| Crystal | Space group | Case | Functional | Formation energy E_f [eV] |
|---|---|---|---|---|
| Ir3In2 | Pmma | neutral V_Ir, Ir-rich | ML-r²SCAN | 0.25 |
| delta-FeAl3Si2 | Pbcn | neutral V_Al, Al-rich | ML-r²SCAN | 1.12 |
| SrZrN2 | I41/amd | neutral V_N, N-rich | ML-r²SCAN | 2.32 |
| Na6MnTe4 | P63mc | neutral V_Te, Te-rich | ML-r2SCAN+rVV10 | 3.90 |
| ZnInHfN3 | Cc | neutral V_N, N-rich | ML-r²SCAN | 2.31 |
| Sb4Ni3Pd9 | P-6m2 | neutral V_Ni, Ni-rich | ML-r²SCAN | 0.15 |
| Hf3Rh | Cmcm | neutral V_Rh, Rh-rich | ML-r²SCAN | 3.15 |
| NdScSnS | P-1 | neutral V_S, S-rich | ML-HSE06 | 4.90 |
| NiCu4Ge | P-3m1 | neutral Ge vacancy, Ge-rich | ML-r²SCAN | 1.01 |
| La2CuGe3 | Pmm2 | neutral V_Ge, Ge-rich | ML-r²SCAN | 1.13 |
| Sr4V2O9 | P21 | neutral Vac_V, V-rich | ML-r²SCAN | 12.05 |
| CaBiO(CO3)F | C2/m | neutral V_C, C-rich | ML-r²SCAN | 6.96 |